At the ML-r²SCAN level, crystalline YIn/a-ZrO$_2$, with 2 interfacial O atoms per nm² (remark: a learned potential made the glass; this method failed a lab check) shows an effective workfunction Φ$_{eff}$ of 3.5 eV.